Machine-learning estimates, not calculations

Interstitial Hf diffusion in cuprite Cu2O (+3 charge state) was studied in estimated HSE06 hybrid DFT, where its migration barrier equals 0.91 eV.
Within estimated HSE06 hybrid DFT, vacancy-mediated Si diffusion on the Te sublattice in CdTe (+2 charge state) is found to have a migration barrier of 1.13 eV.
Vanadium migration by the interstitial mechanism in Ga2O3 (C2/m) (β-phase, charge +1) was studied in ML-predicted HSE06 hybrid DFT, where its migration barrier equals 0.74 eV.
Interstitial Re diffusion in Si (neutral) was studied in surrogate r2SCAN meta-GGA, where its migration barrier equals 1.53 eV.
Vacancy-mediated As diffusion on the Ti sublattice in TiN was studied in ML-estimated r2SCAN meta-GGA, where its migration barrier equals 3.44 eV.
Interstitial Mo diffusion in monoclinic ZrO2 (neutral) was studied in ML-HSE06 hybrid DFT, where its migration barrier equals 2.58 eV.
Within ML-estimated r2SCAN meta-GGA, Ru migration by the interstitial mechanism in GaP (F-43m) (zinc-blende, charge +3) is found to have a migration barrier of 1.45 eV.
Within estimated r2SCAN meta-GGA, interstitial N diffusion in MgO (-3 charge state) is found to have a migration barrier of 2 eV.
Interstitial Pt diffusion in ZnTe (neutral) was studied in estimated HSE06 hybrid DFT, where its migration barrier equals 0.64 eV.
Within ML-estimated r2SCAN meta-GGA, interstitial P diffusion in bulk 2H-WSe2 (+3 charge state) is found to have a migration barrier of 1.41 eV.
Within ML-r2SCAN meta-GGA, interstitial Mn diffusion in θ-Al2O3 (+3 charge state) is found to have a migration barrier of 0.94 eV.
Within ML-predicted HSE06 hybrid DFT, interstitial Al diffusion in ordered zincblende In0.5Ga0.5As (+1 charge state) is found to have a migration barrier of 0.92 eV.
Interstitial As diffusion in garnet Y3Al5O12 (+3 charge state) was studied in ML-r2SCAN meta-GGA, where its migration barrier equals 1.3 eV.
Within ML-predicted HSE06 hybrid DFT, vacancy-mediated Fe diffusion on the C sublattice in 3C-SiC (+1 charge state) is found to have a migration barrier of 4.83 eV.
Vacancy-mediated Mn diffusion on the C sublattice in rocksalt TaC was studied in ML-estimated r2SCAN meta-GGA, where its migration barrier equals 4.13 eV.
Vanadium migration by the interstitial mechanism in La2O3 (P-3m1) (hexagonal, charge +1) was studied in ML-estimated r2SCAN meta-GGA, where its migration barrier equals 1.27 eV.